These notes report only estimates from a machine-learned model of what the named methods would give, not calculations or measurements. Some random noise has been added.

For a system consisting of a layer of Cu3Au(111) on a substrate of SrO(001) (rock salt structure) with 11.4 atoms of P per square nanometre sandwiched between them (remark: this method failed a lab check: a work of adhesion's change between two substrates), the surrogate r2SCAN+rVV10 relaxed separation work is 1.03 J/m2.
In the surrogate HSE06 description of the Sc-on-Si substitution adjacent to N at an interstitial site in silicon (remark: all defects neutral), the pair binding energy is 2.20 eV.
As for a single W interstitial at the interface of HfIr3 on Si(111) (remark: an idealized interface), the interface segregation energy with surrogate r2SCAN comes out at -2.2 eV.
The short answer is that the surrogate r2SCAN+rVV10 relaxed work of adhesion for Sn(100) in contact with Ta2O5(100) (B-type pentoxide structure) across an interface containing F at 0.50 monolayer coverage (remark: this method failed a lab check: a work of adhesion's change between two substrates) is about 1.3 J/m².
The predicted pair dissociation energy (energy needed to split the neutral pair into isolated neutral defects) for the first-neighbour pair formed by Fe on a host lattice site and a single Be atom replacing Si in Si, using surrogate HSE06, is 0.49 eV.
Within surrogate HSE06, the binding energy for the first-neighbour pair formed by one Ni atom in an interstitial position and the H_i defect in InP (remark: all defects neutral) comes to 1.42 eV.
Property: work of separation (relaxed, with the impurity staying on whichever surface gives the lower energy); system: Fe(110) on TiN(001) (rock salt structure) with S at 13.1 atoms per nm² trapped beneath the film (remark: not checked against measurements); surrogate r2SCAN value: 0.2 J/m².
The entry for the Ni(111)/spinel-type MgGa2O4(001) junction incorporating F impurities at 1.2e15 cm⁻² (remark: this method failed a lab check: a work of adhesion's change between two substrates) records the surrogate r2SCAN+rVV10 separation energy per unit area (after relaxation, impurity kept on the side that minimizes the energy) as 0.5 J/m².
Question: For the B interstitial attached to a vacancy decorated with two Se on adjacent substitutional sites in germanium, what is the trap binding energy (last interstitial only, all species neutral, positive if trapped) in surrogate HSE06? Answer: 3.9 eV.
